Estimates, from a fitted model

For each compound: ML-estimated Debye temperature [K]; ML-estimated thermal conductivity κ [W/(m K)]; ML-estimated formation enthalpy [eV per atom]; ML-estimated average atomic volume [Å³]; ML-estimated melting point [K]
HfCu2Al, 310 41.0 -0.37 14.70 1562
Ge0.9V0.1O, 350 2.65 -1.45 15.63 1053
CuRh2Se3.2Te0.8, 190 2.20 -0.44 19.77 1180
Cs2EuGeSe5, 140 0.67 -1.28 33.0 1089
SrWO3, 440 46.1 -2.58 12.68 2102
Mg6RuTe12, 210 0.97 -0.64 28.8 1075
YBiSe2O, 210 1.50 -1.75 23.0 1435
SiBi, 170 10.8 0.04 27.8 792